Learned estimates of DFT results for possibly hypothetical materials.

ML-r2SCAN gives Ga$_{2}$RhMnSr$_{2}$ (space group P$\bar{4}$m2) an average sound speed v$_{avg}$ of 2.40 km/s.
ML-r2SCAN gives Cu$_{2}$HfCa (space group P4/mmm) an average sound speed v$_{avg}$ of 2.48 km/s.
ML-r2SCAN gives IrFe$_{3}$Al$_{4}$Mn$_{2}$ (space group C2) an average sound speed v$_{avg}$ of 3.46 km/s.
ML-r2SCAN gives PtIr$_{4}$Mn$_{5}$ (space group P4/mmm) an average sound speed v$_{avg}$ of 3.11 km/s.
ML-r2SCAN gives Au2Ga (space group I4/mcm) an average sound speed v$_{avg}$ of 1.26 km/s.
ML-r2SCAN+U predicts that CuF (space group Cmcm) has an average sound speed v$_{avg}$ of 1.66 km/s.
ML-r2SCAN predicts that Cs4VNi3P8O28 (space group Pm) has an average sound speed v$_{avg}$ of 3.18 km/s.
ML-r2SCAN gives In2Ni6Ir (space group C2/m) an average sound speed v$_{avg}$ of 2.80 km/s.
ML-r2SCAN predicts that Ag$_{2}$SiP$_{2}$ (space group I$\bar{4}$2d) has an average sound speed v$_{avg}$ of 2.96 km/s.
ML-r2SCAN gives AgLaO2 (space group P63/mmc) an average sound speed v$_{avg}$ of 2.15 km/s.
ML-r2SCAN predicts that OsIr$_{6}$Pd$_{5}$ (space group Immm) has an average sound speed v$_{avg}$ of 2.92 km/s.
ML-r2SCAN gives Zn$_{4}$GaRhSi$_{2}$ (space group P$\bar{6}$m2) an average sound speed v$_{avg}$ of 2.95 km/s.
ML-r2SCAN predicts that AlAu$_{3}$Mg$_{2}$ (space group Cmmm) has an average sound speed v$_{avg}$ of 1.99 km/s.
ML-r2SCAN predicts that Ce3Ir2Zn9 (space group Immm) has an average sound speed v$_{avg}$ of 2.30 km/s.
ML-r2SCAN predicts that SiZnGa2 (space group Fm-3m) has an average sound speed v$_{avg}$ of 1.69 km/s.
ML-r2SCAN predicts that CoZn$_{6}$Ti$_{2}$Sc$_{2}$Sr$_{3}$ (space group Cm) has an average sound speed v$_{avg}$ of 2.52 km/s.